Surrogate-model predictions

According to ML-estimated r2SCAN+rVV10, P63/mmc zirconium(10-11) on Pm-3m PdCu3(100) has a separation work of 3.9 J m⁻². According to ML-estimated r2SCAN+rVV10, Fm-3m lithium antimonide (110) on I-42d silver aluminum telluride (101) has a separation work of 0.6 J m⁻².